# Predictions of a model fitted to DFT for known or invented materials (not calculations)

Q: What does ML-r2SCAN give for Ca and Nb on each other's sites in CaYNb2N4 (Imma) (charge: 0)?
A: The formation energy of a close antisite pair is 0.15 eV.

Q: What does ML-PBEsol give for Zn8Cu3Si3Ru (P4mm)?
A: The heat of formation is -0.08 eV/atom.